Estimated by a model fitted to DFT

We ran estimated r2SCAN+rVV10 on a rhombohedral RbLuO2(0001)/trigonal La2O2S(0001) stack and found that its work of separation is 0.2 J/m².
We ran estimated r2SCAN+rVV10 on a tetragonal HfSiS(001)/matlockite-type CaHBr(001) stack (remark: this method failed a lab check: work of separation) and found that its work of separation is 0.2 J/m².
We ran estimated r2SCAN+rVV10 on a CrB-type TaB(010)/triclinic HfZrO4(001) [baddeleyite (001)] stack (remark: this method failed a lab check: work of separation) and found that its work of separation is 2.9 J/m².
When a monoclinic MoO2(10-1)/face-centered cubic Pd(100) stack is calculated with estimated r2SCAN+rVV10, the work of separation is 1.7 J/m².
We ran estimated r2SCAN+rVV10 on a cubic ZrIr3(111)/tetragonal Ti5Si4(001) stack and found that its work of separation is 4.4 J/m².
We ran estimated r2SCAN+rVV10 on a Rh(001) coating on CoSi2(111) (fluorite type) (remark: this method has passed no lab check, and failed one on pairs that react) and found that its work of separation is 4.9 J/m².
We ran estimated r2SCAN+rVV10 on a hexagonal Be(0001)/orthorhombic Ag3Sn(001) stack and found that its work of separation is 1.7 J/m².
When a Ce(111) coating on Nb-terminated Nb2AlC(0001) (211 MAX type) is calculated with estimated r2SCAN+rVV10 (remark: this method has passed no lab check, and failed one on pairs that react), the work of separation is 3.4 J/m².